Machine-learning estimates, not calculations

| crystal | space group | system | theory | remark | result |
|---|---|---|---|---|---|
| rock-salt MgO | - | Hf_Mg-V_O pair | ML-estimated HSE06 | shallow levels aren't counted | transition level above valence band (+1/0) 5.51 eV |
| monoclinic HfO2 | P21/c | Mn occupying one Hf site and Lu occupying one Hf site on neighbouring sites | estimated HSE06 | shallow levels aren't counted | -3/-4 charge-state transition energy above the VBM 5.36 eV |
| cubic Sc2O3 | - | Zn at a site normally held by Sc and a single Re atom replacing Sc side by side | estimated HSE06 | - | binding energy (positive if they attract) (between neutral defects) 3.73 eV |
| beta-Ga2O3 | - | sulfur in place of one oxygen atom next to tellurium on the oxygen site | ML-estimated HSE06 | - | energy lowering upon pairing, S_O(+2) + Te_O(+3) → S_O–Te_O(+5) -0.17 eV |
| wurtzite AlN | - | carbon on the aluminum site beside arsenic replacing an aluminum atom | estimated HSE06 | - | binding energy (positive if they attract) (As_Al(+2) + C_Al(+1) → As_Al–C_Al(+3)) -0.26 eV |
| hexagonal La2O3 | - | V_O-Cr_i pair | estimated HSE06 | - | neutral complex dissociation energy 0.78 eV |
| Si2N2O | - | mobile interstitial Sn in the 0 charge state, orthorhombic | ML-estimated r2SCAN | - | migration barrier 0.82 eV |
| ZrO2 | P21/c | Zn_Zr + V_Zr complex in charge state -6, monoclinic | ML-predicted r2SCAN | - | activation energy for migration 2.26 eV |